Estimated by a model fitted to DFT

Formula & Space group & Case & Method & Remark & Transition level above valence band (+1/0) [eV] \\
\hline
monoclinic HfO2 & P21/c & Ca on Hf's site next to interstitial Ni & surrogate HSE06 & shallow levels aren't counted & 1.7 \\